CuGaGeSiAs4 (I-4, No. 82); ML-HSEsol (remark: without LO-TO splitting); top optical phonon: 403 cm⁻¹